# Approximate values from a learned model for possibly hypothetical materials (not simulated directly)

crystal & space group & system & functional & remark & result \\
\hline
a-Nb$_{0.9}$Zr$_{0.1}$O$_{2.45}$/Ge & - & - & ML-r2SCAN with hybrid band edges & a learned potential made the glass; this method failed a lab check & band offset CBM(Nb$_{0.9}$Zr$_{0.1}$O$_{2.45}$) − CBM(Ge) 1.09 eV \\
ThRb$_{2}$I$_{6}$ & Fm$\bar{3}$m & - & ML-HSE06 & - & predicted band gap 3.83 eV \\
NaTl5Br6 & C2/m & - & ML-r2SCAN+rVV10 & - & formation enthalpy -1.05 eV per atom \\
ZrSnBa$_{2}$N$_{4}$ & Pmn2$_{1}$ & - & ML-r2SCANh & without LO-TO splitting & highest optical phonon frequency at Γ 738 cm-1 \\
Os(0001) on NaF(001) (rock salt structure) & - & - & ML-r2SCAN+rVV10 with HSE06 band edges & - & electron injection barrier 4.84 eV \\
(001)-oriented Ca$_{2}$SF$_{2}$ surface & I4/mmm & - & ML-r2SCAN+rVV10 & - & IP 6.57 eV \\
Si0.9375Sn0.0625/Si0.71875Ge0.28125 on Si(110) & - & - & ML-HSE06+SOC & this method failed a lab check & band offset VBM(Si$_{0.9375}$Sn$_{0.0625}$) − VBM(Si$_{0.71875}$Ge$_{0.28125}$) -0.03 eV \\
SnBi$_{2}$O$_{4}$ & R$\bar{3}$m & Bi_Sn–Sn_Bi double antisite, charge: 0 & ML-r2SCAN+rVV10 & - & total energy change on exchanging the positions of two nearby atoms -0.12 eV \\